These calculated values have been blurred a little, so none is exact

approximate HSE gives the F–vacancy complex (F_O–v_O) in magnesium oxide (MgO) a double donor level (+1/+2) above Ev of 3.46 eV.

approximate HSE predicts that the Ga–S complex (Ga_Si–S_O) in low quartz (silica) has an acceptor level (-1/0) below Ec of 5.31 eV.

approximate HSE predicts that F on O's site next to Si on Hf's site in HfO2 (space group Pca21) (remark: some electrons of F_O–Si_Hf(-5) may be the host's own; F_O–Si_Hf(-5) may not be converged; the host may rearrange around F_O–Si_Hf(-5)) has an E_bind (F_O (q = -1) + Si_Hf (q = -2) + 2 e⁻ -> (F_O-Si_Hf) (q = -5), > 0 is attractive) of 1.64 eV.

approximate HSE gives the Si–Li complex (Si_As–Liᵢ) in gallium arsenide (GaAs) an E_bind (Si_As (q = -1) + Liᵢ (q = +1) -> (Si_As-Liᵢ) (q = 0), > 0 is attractive) of 0.49 eV.

approximate HSE gives the Mg–Mg complex (Mg_B–Mg_B) in h-boron nitride (space group P6₃/mmc) (remark: Mg_B–Mg_B can rearrange into a lower defect) an E_bind (Mg_B (q = 0) + Mg_B (q = 0) -> (Mg_B-Mg_B) (q = 0), > 0 is attractive) of 3.11 eV.

approximate HSE predicts that Fe on Ga's site next to P on N's site in wurtzite GaN (space group P63mc) has an E_bind (Fe_Ga (q = 0) + P_N (q = +1) -> (Fe_Ga-P_N) (q = +1), > 0 is attractive) of 0.87 eV.

approximate HSE predicts that the Ge–S complex (Ge_Ga–S_O) in beta-gallium(III) oxide has an E_bind (Ge_Ga (q = +1) + S_O (q = 0) -> (Ge_Ga-S_O) (q = +1), > 0 is attractive) of 0.01 eV.

approximate HSE gives P on S's site next to a vacancy of Mo in 2H-MoS2 (space group P63/mmc) (remark: P_S–v_Mo(-3) may not be converged; P_S–v_Mo can rearrange into a lower defect) a triple acceptor level (-3/-2) above Ev of 1.34 eV.